Estimated by a model fitted to DFT

According to ML-r2SCAN+rVV10, MgAg(111) (Pm-3m)/VH₂(110) (Fm-3m) has a W_sep of 2.06 J m-2.
According to ML-r2SCAN+rVV10, I41/amd BaCu2O2(001) on F-43m VFeSb(110) has a W_sep of 1.63 J m-2.
At the ML-r2SCAN+rVV10 level, Pm-3n Mo3Ge(110) on Pm-3m LaPd3(110) shows a W_sep of 3.76 J m-2.
According to ML-r2SCAN+rVV10, Pb(111) on B-ended AlB2(0001) (aluminium diboride structure) (remark: this method has passed no lab check, and failed one on pairs that react) has a W_sep of 1.33 J m-2.
At the ML-r2SCAN+rVV10 level, In(001) (I4/mmm)/BaSiO₃(001) (P2₁2₁2₁) (remark: this method failed a lab check: work of separation) shows a W_sep of 0.5 J m-2.
According to ML-r2SCAN+rVV10, Au(100) (Fm-3m)/Nb₃Sn(110) (Pm-3n) has a W_sep of 4.12 J m-2.
At the ML-r2SCAN+rVV10 level, Ama2 Sr2GeSe4(100) on F-43m AlP(110) shows a W_sep of 0.61 J m-2.
At the ML-r2SCAN+rVV10 level, PdTe₂(0001) (P-3m1)/Bi₂Ir₂O₇(111) (Fd-3m) shows a W_sep of 1.23 J m-2.
According to ML-r2SCAN+rVV10, Pt(100) (Fm-3m)/YPd₃(100) (Pm-3m) has a W_sep of 4.89 J m-2.
At the ML-r2SCAN+rVV10 level, Pnma IrSi(010) on P63/mmc Ru2B3(10-10) shows a W_sep of 3.81 J m-2.
According to ML-r2SCAN+rVV10, NiSb(0001) (P6₃/mmc)/Zr₂InN(0001) (P6₃/mmc) has a W_sep of 4.55 J m-2.
At the ML-r2SCAN+rVV10 level, C2/m Ni3Sn4(100) on P4bm Ba2TiSi2O8(110) (remark: this method failed a lab check: work of separation) shows a W_sep of 1.25 J m-2.
At the ML-r2SCAN+rVV10 level, C2/c Cu6Sn5(110) on I-4 Cu2ZnSnSe4(100) (remark: this method failed a lab check: work of separation) shows a W_sep of 1.33 J m-2.
At the ML-r2SCAN+rVV10 level, Mo₃Al₂C(110) (P4₁32)/NiS(02-21) (R3m) shows a W_sep of 3.08 J m-2.
At the ML-r2SCAN+rVV10 level, P6/mmm LaGa2(0001) on Fm-3m SrSe(100) (remark: this method failed a lab check: work of separation) shows a W_sep of 0.76 J m-2.
At the ML-r2SCAN+rVV10 level, VRh₃(100) (Pm-3m)/CdS(100) (F-43m) (remark: this method failed a lab check: work of separation) shows a W_sep of 2.89 J m-2.
At the ML-r2SCAN+rVV10 level, R-3 La4Ti3O12(0001) on Pn-3m SiC2N4(111) shows a W_sep of 1.49 J m-2.
At the ML-r2SCAN+rVV10 level, HfSiS(001) (P4/nmm)/HfRu(110) (Pm-3m) shows a W_sep of 1.87 J m-2.
At the ML-r2SCAN+rVV10 level, Pm-3m ScPd3(100) on P-3m1 CaI2(0001) (remark: this method failed a lab check: work of separation) shows a W_sep of 0.56 J m-2.
At the ML-r2SCAN+rVV10 level, Cu₆Sn₅(001) (C2/c)/Re(0001) (P6₃/mmc) shows a W_sep of 3.18 J m-2.
At the ML-r2SCAN+rVV10 level, HgIn(01-12) (R-3m)/PtGe₂(010) (Pnnm) shows a W_sep of 1.53 J m-2.
According to ML-r2SCAN+rVV10, the K(110)/ZnF₂(100) interface (remark: this method has passed no lab check, and failed one on pairs that react) has a W_sep of 0.8 J m-2.
According to ML-r2SCAN+rVV10, ScAl₃(111) (Pm-3m)/Zr₃AlN(001) (Cmcm) has a W_sep of 2.54 J m-2.
At the ML-r2SCAN+rVV10 level, Ba₂ZnBi₂(010) (Ibam)/Sc₄C₃(100) (I-43d) shows a W_sep of 1.14 J m-2.
At the ML-r2SCAN+rVV10 level, R-3m GaGeTe(0001) on F-43m GaAs(111)A shows a W_sep of 0.37 J m-2.
At the ML-r2SCAN+rVV10 level, HfSiO₄(101) (I4₁/amd)/CuPN₂(101) (I-42d) shows a W_sep of 1.41 J m-2.
According to ML-r2SCAN+rVV10, the Ni(001)/RuSi(110) interface (remark: this method has passed no lab check, and failed one on pairs that react) has a W_sep of 4.24 J m-2.
At the ML-r2SCAN+rVV10 level, SrSn(001) (Cmcm)/MoP(10-11) (P-6m2) shows a W_sep of 1.8 J m-2.
According to ML-r2SCAN+rVV10, ZrSiSe(001) (P4/nmm)/Cu₂HgGeS₄(001) (I-42m) (remark: this method failed a lab check: work of separation) has a W_sep of 0.31 J m-2.
According to ML-r2SCAN+rVV10, Cs(110) (Im-3m)/BaSiN₂(010) (Cmce) (remark: this method failed a lab check: work of separation) has a W_sep of 0.26 J m-2.
At the ML-r2SCAN+rVV10 level, NbAs₂(10-1) (C2/m)/HfTe₂(0001) (P-3m1) shows a W_sep of 0.36 J m-2.
At the ML-r2SCAN+rVV10 level, LiPd(10-11) (P-6m2)/Ta₂O₅(100) (C2/c) (remark: this method failed a lab check: work of separation) shows a W_sep of 1.66 J m-2.